Estimates from a network trained on simulations for materials that may not exist:

ML-HSE06 + spin-orbit coupling run on In0.3125Ga0.6875As0.4375P0.5625/AlSb0.1875As0.8125, strained to GaAs (001) (remark: this method failed a lab check) finished: conduction band offset (second layer relative to the first layer) = 0.02 eV